* In₆Ta₂Ra₃S₈O₉ (Pmn2₁): ML-r2SCAN K_0 59 GPa
* Nb₃Mg₆La₃B₄O₂₄ (Pc): ML-HSE06 ion-clamped dielectric constant 3.7
* Ru (P6₃/mmc), dilute limit of Mo doping: ML-r2SCAN heat of solution with respect to the pure elemental solute -0.2 eV
* interface of NaTaO₃ with SrZrₓHf₁₋ₓO₃ (x = 0.25) (substrate: BaTiO₃(001)): an ML model of a dielectric-dependent hybrid + SOC (remark: this method failed a lab check) valence band discontinuity ΔE_v (positive if higher in NaTaO₃) 0.4 eV
* Pu₂₅Te₄₈ (P3): ML-r2SCAN predicted E_g 0.0 eV
* Ge₀.₃Te₀.₂₈Se₀.₄₂ glass: ML-r²SCAN+rVV10 (remark: a learned potential made the glass) material density 4.7 g/cm3
* MgW on amorphous HfO₂: ML-r2SCAN (remark: a learned potential made the glass; this method failed a lab check) eWF 3.3 eV
* La3Bi5O12 (I-43m): ML-r²SCAN+U K_0 60 GPa
* RbFrSeO₃ (P3̄m1): ML-r²SCAN+U shear modulus 12 GPa
* amorphous As39Ga7Te44Se10: an ML model of a learned potential mass density ρ_m 5.2 g/cm3
* (100) Cs₂Te₂H surface (C2/m): ML-r²SCAN+rVV10 surface energy per unit area 0.2 J m⁻²
* PdNa₂O₃ (Immm): ML-r²SCAN+rVV10 K_0 110 GPa
* VPbNaO₄ (P2₁/m): ML-r²SCAN+rVV10 effective hole mass 2.2 m_e
* (101̄) RbBiF₄·2H₂O surface (C2/c), from the bulk band edges: ML-r²SCAN+U ionization potential (IP) 7.0 eV
* interface of In₀.₆₂₅Ga₀.₃₇₅As₀.₆₂₅P₀.₃₇₅ with Al₀.₃₁₂₅Ga₀.₆₈₇₅As₀.₈₁₂₅Sb₀.₁₈₇₅ (substrate: GaAs(001)): ML-HSE06 + SOC (remark: this method failed a lab check) conduction band discontinuity ΔE_c (positive if higher in Al₀.₃₁₂₅Ga₀.₆₈₇₅As₀.₈₁₂₅Sb₀.₁₈₇₅) 0.6 eV
* CaPdPt2O6 (Cmmm), (021) surface, from the bulk band edges: ML-HSE06 ionization potential (IP) 6.0 eV
* RhMnPbO₆ (P3̄1c): ML-r²SCAN+U formation enthalpy -1.2 eV per atom
* Be16Zn8Cd7NiO32 (P21/c), temperature: 300: ML-r2SCAN average lattice thermal conductivity κ_L at 300 K without isotope scattering (Boltzmann transport equation, r2SCAN) 8 W/(m·K)
* HgCdTl₄Te₈ (C2): ML-r²SCAN+rVV10 K_0 24 GPa
* Au₃Mg₂Hf₃C₄N₄ (I4̄2m): ML-r2SCAN shear modulus 70 GPa
* CoTeSe₃ bilayer: ML-r²SCAN+rVV10 (remark: this method failed a lab check) separation energy per unit area 0.46 J m⁻²
* PtCu₂O₄ (Imma): ML-r²SCAN+U shear modulus 47 GPa
* CoTeS (P2₁/c): ML-HSE06 predicted E_g 0.0 eV
* Mn2ZnIr2 (I422): ML-r2SCAN plasma frequency 2.3 eV
* GaInAg (F4̄3m): ML-r2SCAN orientation-averaged linear expansion coefficient α(300 K) 21 ×10⁻⁶ K⁻¹
* Cr (Im3̄m), dilute limit of Te doping: ML-r2SCAN heat of solution with respect to the pure elemental solute 2.2 eV
* Ba₆SeS₅ (C2/m), K_Ba center: ML-HSE06 (remark: further charges may be stable) (0/-1) defect level above the top of the valence band 0.3 eV
* Ba3SrTi4O12 (C2/c), (10-1) surface: an ML model of the study of adsorption in HSE06 (starting from r²SCAN's structures) CO adsorption energy (HSE06) -0.4 eV
* (001) Mn₂As surface (Pnma): ML-r2SCAN surface energy per unit area 0.9 J m⁻²
* (113) BiAl₂Sb surface (Cmmm): ML-r²SCAN+rVV10 surface energy per unit area 0.6 J m⁻²
* (201) Zr₂Ti₃N₄ surface (C2/m): ML-r2SCAN work function Φ 3.1 eV
* BiNiY (F4̄3m): ML-r2SCAN formation enthalpy -0.8 eV per atom